Estimated by a model fitted to DFT

When a Zr9S2(001)/TiSi(210) stack is calculated with ML-predicted r2SCAN+rVV10, the work of separation W_sep is 3.17 J/m2.